Neural-network predictions.

Within ML-r²SCAN+rVV10 with HSE06 band edges, the tetragonal Cu2CdSiTe4(001)/CsBaBr3(100) [Pm-3m] interface is found to have a valence band offset (film relative to the substrate) of 2.21 eV.
Within ML-r²SCAN, V_B^0 in Nb2FeB2 [Pmn21] (under boron-rich conditions) is found to have a defect formation enthalpy ΔHf of 2.66 eV.
the TiNi3/AlSb(001) metal-semiconductor junction was studied in ML-r²SCAN with HSE06 band edges (remark: this method failed a lab check), where its electron injection barrier equals 1.03 eV.
2L-Ra2Bi2Se5 was studied in ML-r²SCAN+rVV10 (remark: this method failed a lab check), where its ideal work of separation equals 0.299 J/m^2.
Within ML-r²SCAN+rVV10, Pd(111) on GaN(10−10) (wurtzite structure) (remark: this method failed a lab check) is found to have a work of separation W_sep of 2.38 J/m^2.
CrAl2C2 (10-1) [C2] was studied in ML-r²SCAN, where its vacuum work function equals 4.28 eV.
NaSbO3/Sr0.5Ca0.5TiO3 on Ca0.5Pb0.5SnO3(001) was studied in an ML model of a dielectric-dependent hybrid + spin-orbit coupling (remark: this method failed a lab check), where its valence band offset (first layer relative to the second layer) equals -0.82 eV.
Within ML-r²SCAN+U, Mg2Al5Co3B5O20 [Pnma] (remark: without LO-TO splitting) is found to have a top zone-centre optical mode of 1279 cm-1.
Within ML-r²SCAN, HfO2 with a crystalline MoTiN2 overlayer (remark: a learned potential made the glass) is found to have an ideal work of separation with unrelaxed surfaces of 1.99 J/m^2.
Within ML-r²SCAN, the WNi4/Si(100) metal-semiconductor junction, with interfacial H is found to have an interface energy E_int of -0.32 J/m^2.
the GaSb0.5625As0.4375–GaP0.1875As0.8125 heterointerface on a (001) GaAs substrate was studied in ML-HSE06 + spin-orbit coupling (remark: this method failed a lab check), where its conduction band offset (second layer relative to the first layer) equals -0.10 eV.
Within an ML model of the study of adsorption in HSE06 (starting from r²SCAN+rVV10's structures), the (010) surface of Ag2HgGeTe3O [Cm] is found to have an adsorption energy E_ads of CO calculated with the HSE06 hybrid functional of -0.22 eV.
Within ML-HSE06, Ni14AgSi [P4/mmm] is found to have an estimated bandgap energy of 0.00 eV.
Within ML-r²SCAN, Na2SnF6 [P42/mnm] is found to have a hole effective mass mh* of 8.9 mₑ.
SrTiO3 [Cmc21] was studied in ML-r²SCAN, where its optical dielectric constant equals 5.35.
non-crystalline Ga0.24Ge0.05Sb0.21Se0.5 was studied in ML-r²SCAN+D3 (remark: a learned potential made the glass), where its formation energy equals -0.36 eV/atom.